# Properties predicted by machine learning for real and hypothetical materials

Compound  Space group  System  Theory  Remark  Transition level above valence band (0/-1) [eV]
AlSi$_3$N$_5$  P2$_1$2$_1$2$_1$, no. 19  N antisite on the Si site  ML-r2SCAN with HSE06 band edges  further charges may be stable  2.92
Zn$_4$TeSe$_3$  P$\bar{4}$3m, no. 215  Li-on-Zn substitution  ML-hybrid DFT (HSE06)  further charges may be stable  0.10
Ag$_2$SbAlTe$_4$  I$\bar{4}$, no. 82  vacant Te site  ML-DD-RSH-CAM  further charges may be stable  0.69
Ga$_2$S$_3$ (gallium(III) sulfide)  Cc, no. 9  Zn-on-Ga substitution  ML-r2SCAN with HSE06 band edges  further charges may be stable  0.78
Y$_2$TiO$_5$  Pnma, no. 62  Mg-on-Y substitution  ML-r2SCAN with HSE06 band edges  further charges may be stable  1.15
Sr$_3$Al$_3$As$_5$  R$\bar{3}$c, no. 167  vacant Sr site  ML-r2SCAN+rVV10 with HSE06 band edges  further charges may be stable  0.13
BeZnGe$_2$As$_4$  I$\bar{4}$, no. 82  N-on-As substitution  ML-hybrid DFT (HSE06)  further charges may be stable  1.02
Gd$_{12}$GeO$_{20}$  I23, no. 197  O interstitial  ML-r2SCAN with HSE06 band edges  further charges may be stable  1.85